{"compound": "C10H8Br2Cu2N2", "space_group": "P2_1/c", "method": "ML-r²SCAN+rVV10", "shear modulus G [GPa]": 6.8}
{"compound": "BaSr5Sc2CuPt", "space_group": "Pmm2", "method": "ML-r²SCAN", "predicted band gap E_g [eV]": 0.00}
{"compound": "Pd", "space_group": "Fm-3m", "system": "dilute Ru solute", "method": "ML-r²SCAN", "impurity solution energy relative to its pure element [eV]": 0.49}
{"compound": "Al-Zr-Hf-O glass (cation ratio Al:Zr:Hf = 43:42:15)", "method": "ML-r²SCAN", "remark": "a learned potential made the glass", "static dielectric constant": 16.7}
{"compound": "IrK3LiO4", "space_group": "C2/c", "system": "(010) surface plane, from the bulk band edges", "method": "ML-HSE06", "E_vac − E_VBM [eV]": 3.53}
{"compound": "Al-Si-Ti-O glass (cation ratio Al:Si:Ti = 67:24:9)", "method": "an ML model of a learned potential", "ρ [g/cc]": 2.79}
{"compound": "bcc Nb(100) contact to hexagonal LaSeF(10-10)", "method": "ML-r²SCAN+rVV10 with HSE06 band edges", "remark": "this method failed a lab check", "Schottky barrier height for electrons [eV]": 0.15}
{"compound": "Bi2IO4Y", "space_group": "P4/mmm", "method": "ML-r²SCAN", "average lattice thermal conductivity κ_L at 300 K without isotope scattering (Boltzmann transport equation, r2SCAN) [W/m·K]": 5.9}